Surrogate-model predictions

Calculations on TiCoSb(110)/Tl₂PtCl₆(110) with ML-estimated r²SCAN+rVV10 yield a work of interfacial separation of 1.58 J m⁻².